amorphous Ga0.9Ti0.1O1.13N0.28 on InGaAs2 by ML-r2SCAN with hybrid band edges (remark: a learned potential made the glass; this method failed a lab check) -> conduction band step from InGaAs2 to Ga0.9Ti0.1O1.13N0.28 0.93 eV
CdSnP2 (space group I-42d), antisite Cd on the Sn sublattice (CdSn) by ML-r2SCAN with HSE06 band edges (remark: further charges may be stable) -> charge-state transition level (0/-1) referenced to the VBM 0.09 eV
LaYN2 (space group Pnma), La on Y's site by ML-HSE06 (remark: further charges may be stable) -> charge-state transition level (0/-1) referenced to the VBM 1.89 eV
Bi2GeSe4 (space group R-3m) by ML-vdW-DF3-opt2 -> ΔE_f -0.32 eV per atom
Mn3Si(101) (space group I4/mcm) by ML-r²SCAN -> specific surface energy 1.82 J/m²
Zr10Sn7 (space group P-31m) by ML-r²SCAN -> intraband plasma frequency 2.25 eV
K4TiO4(WO3)2 (space group P21/c) by ML-r²SCAN -> electron band mass 9.3 m_e
Hg2ZnBeTe4 (space group I-42m) by ML-HSE06 -> estimated electronic band gap 1.30 eV
YCuAl11 (space group C2/m) by ML-r²SCAN -> ΔE_f -0.12 eV per atom
Y4Te3Se2S2 (space group C2/m) by ML-r2SCAN+rVV10 -> Tr(κ_L)/3 of the isotopically pure material at 300 K (BTE, r2SCAN functional) 2.61 W/mK
K4Na14Ba9O18 (space group P4mm), interstitial Ba (Ba_i), at the defect's most favorable μ limit by ML-r2SCAN with HSE06 band edges (remark: further charges may be stable) -> ΔH_f (E_F = E_VBM + E_g/2) 2.04 eV
interface between Mg2Er and O-terminated diamond(100) by ML-r²SCAN -> interface energy E_int -6.23 J/m²
CaB2O4 (space group I-42d) by ML-HSE06 -> high-frequency relative permittivity 2.86
Yb4Dy2Ag21 (space group P4/mmm) by ML-r²SCAN -> intraband plasma frequency 3.80 eV
Cu5PdSe4 (space group P-4), (001) surface by ML-r²SCAN -> electron work function 5.21 eV
Fm-3m SrCl2(110) on Fm-3m GeTe(110) by ML-r2SCAN+rVV10 with HSE06 band edges -> valence band step from GeTe to SrCl2 -3.41 eV
Ta3W on an a-Al2O3 substrate by ML-r²SCAN (remark: a learned potential made the glass; this method failed a lab check) -> effective workfunction Φ_eff 3.89 eV
Ag5SF5 (space group C2/m) by ML-HSE06 -> estimated electronic band gap 0.00 eV
Ca3Mn4Be2P3Pd7 (space group P1), P/Pd site exchange, charge: 0 by ML-r²SCAN -> formation energy of a close antisite pair 1.20 eV
TlW2SbO8 (space group P-1), temp. 300 K by ML-r²SCAN -> κ_lat without phonon-isotope scattering 0.91 W/mK
Ba8AuN2 (space group C2/m) by ML-r2SCAN+rVV10 -> compression modulus 10.1 GPa
ZrC (space group Fm-3m) by ML-GGA-PBEsol -> compression modulus 237 GPa
Sr3Ca2HgZn3Sb6(0001) (space group P3m1) by ML-r²SCAN -> specific surface energy 0.40 J/m²
Au3Ag on amorphous Al2O3 by ML-r²SCAN (remark: a learned potential made the glass) -> unrelaxed work of separation 0.59 J/m²